Learned estimates of DFT results for materials that may not exist:

the interface between Y$_{3}$Hf and ZrO$_{2}$ was studied in ML-DFT-r2SCAN (remark: a learned potential made the glass; this method failed a lab check), where its effective metal work function equals 3.59 eV.

Within ML-DFT-r2SCAN, ZrRh3 on GaN(0001) is found to have an energy per unit interface area of 1.26 J m-2.

Within ML-r2SCAN+rVV10, glassy Si-B-Ge-O (cation ratio Si:B:Ge = 65:28:7) (remark: a learned potential made the glass) is found to have a gravimetric density of 2.22 g/cm^3.

The (111) surface of Al2S3 (P21/c) (from the bulk band edges) was studied in ML-r2SCAN+rVV10, where its E$_{vac}$ − E$_{VBM}$ equals 6.84 eV.

Within ML-r2SCAN+rVV10, Cs5SbSeS3 (Fm-3m) (at 300 K) is found to have a κ$_{lat}$ without phonon-isotope scattering of 0.43 W/(m·K).

Al$_{2}$PoF$_{4}$ (C222, no. 21) (evaluated at temperature T = 300 K) was studied in ML-DFT-r2SCAN, where its κ$_{lat}$ without phonon-isotope scattering equals 2.99 W/(m·K).

A H interstitial defect in SnO$_{2}$ (P4$_{2}$/mnm, no. 136) (under the most favorable growth conditions for the defect) was studied in ML-r2SCAN with HSE06 band edges (remark: further charges may be stable), where its defect formation energy E^f for a mid-gap Fermi level equals -0.50 eV.

Ti$_{2}$AlGe$_{3}$ (Amm2, no. 38) was studied in ML-DFT-r2SCAN, where its shear modulus G equals 89 GPa.